Estimated by a model fitted to DFT

crystal & case & theory & remark & result \\
\hline
gallium mononitride (GaN) & Sn atom occupying a Ga lattice site complexed with an interstitial Li atom (Sn_Ga–Li_i) & ML-HSE & shallow levels aren't counted & (0/+2) level relative to the valence band maximum 3.04 eV \\
β-gallium sesquioxide & Hf atom occupying a Ga lattice site complexed with an interstitial Co atom (Hf_Ga–Co_i) & surrogate HSE & shallow levels aren't counted & (+2/+3) level relative to the valence band maximum 2.09 eV \\
α-quartz silicon(IV) oxide & interstitial F atom complexed with the O self-interstitial (F_i–O_i) & ML-HSE & shallow levels aren't counted & (-3/-1) level relative to the valence band maximum 5.3 eV \\
2H-tungsten(IV) sulfide & Al atom occupying a W lattice site complexed with an O atom occupying a S lattice site (Al_W–O_S) & estimated HSE & shallow levels aren't counted & (-3/-2) level relative to the valence band maximum 1.04 eV \\